{"compound": "As3 Ba9 Na2 P13", "space_group": "P2_1/m, no. 11", "method": "ML-HSE06", "clamped-ion dielectric permittivity ε(∞)": 7.64}
{"compound": "Br6 Ce1 Cs2 Rb1", "space_group": "Fm-3m, no. 225", "method": "ML-HSE06", "predicted energy band gap [eV]": 4.54}
{"compound": "Ba6 S3 Se1 Te1", "space_group": "P-31m, no. 162", "method": "ML-r2SCAN", "unscreened plasma frequency ω_p from the r²SCAN functional [eV]": 1.43}
{"compound": "In2 S5", "space_group": "C2/c, no. 15", "method": "ML-HSE06", "predicted energy band gap [eV]": 2.04}
{"compound": "Al1 K1 O12 P4", "space_group": "C2/m, no. 12", "system": "at a temperature of 300 K", "method": "ML-r2SCAN", "κ_L (isotopically pure) [W/m-K]": 1.50}
{"compound": "glassy TaSiTiYOxNy (Ta:Si:Ti:Y = 52:24:15:9, O:N = 69:31)", "method": "ML-r2SCAN", "remark": "a learned potential made the glass", "energy of formation (E_form) [eV atom⁻¹]": -2.36}
{"compound": "Cu1 Ga1 Sc2", "space_group": "Fm-3m, no. 225", "method": "ML-r2SCAN", "shear modulus μ [GPa]": 50}
{"compound": "Al4 Ca3 Co1 Er1 Pd3", "space_group": "Pm, no. 6", "method": "ML-r2SCAN", "shear modulus μ [GPa]": 29.7}